Machine-learning estimates, not calculations

Formula  Functional  Remark  Ideal work of separation [J/m^2]
Pm-3n Mo3Ga(110) on I4/mcm W5Si3(110)  ML-predicted r2SCAN+rVV10  -  5.35
I-4 ZnIn2Se4(001) on Pa-3 RuS2(100)  ML-predicted r2SCAN+rVV10  -  1.17
film of P6/mmm AlB2(0001) on R-3m RbHoO2(0001)  ML-predicted r2SCAN+rVV10  this method failed a lab check: work of separation  0.49
Fd-3m Lu2Sn2O7(110) on Pnma Sr3SiO(100)  ML-predicted r2SCAN+rVV10  -  1.8